Neural-network predictions for materials that may not exist:

Formula	Symmetry	Theory	RI at 589 nm (along c)
K₂Na₁₄Sn₃O₁₄	Immm	ML-r²SCAN shifted to the HSE06 gap	1.7
(NH₄)₂MoS₄	Pnma	ML-r²SCAN+rVV10 shifted to the HSE06 gap	2.7
ScZnInTe₃	Cmcm	ML-r²SCAN+rVV10 shifted to the HSE06 gap	4.5
La₂TiO₂S₃	Pnma	ML-r²SCAN shifted to the HSE06 gap	2.7
Li₅BiTe	P6₃/mmc	ML-r²SCAN shifted to the HSE06 gap	3.2
TlCrF₄	I4/mcm	ML-r²SCAN shifted to the HSE06 gap	1.7
Cs₂Ni₂PdSe₄	P1̄	ML-r²SCAN+rVV10 shifted to the HSE06 gap	3.0
Ce₂HoBiH₄S₄	P1	ML-r²SCAN shifted to the HSE06 gap	2.6
Cd2Pu2O7	C2/m	ML-r²SCAN shifted to the HSE06 gap	2.4
InPO4	Cmcm	ML-r²SCAN shifted to the HSE06 gap	1.7
SmCuO₃	Pnma	ML-r²SCAN shifted to the HSE06 gap	3.9
K₂MnCl₅	Cm	ML-r²SCAN+U+rVV10 shifted to the HSE06 gap	1.8
Sr₂ScInTe₅	Cmc2₁	ML-r²SCAN shifted to the HSE06 gap	3.4
Fr₃Cs₃Zn₂H₁₀	P2₁	ML-r²SCAN shifted to the HSE06 gap	1.8
ScCl₂F	P3c1	ML-r²SCAN+U+rVV10 shifted to the HSE06 gap	1.7
Ca₂Al₂Cd₂Hg₄Te₁₀S	P1̄	ML-r²SCAN shifted to the HSE06 gap	3.3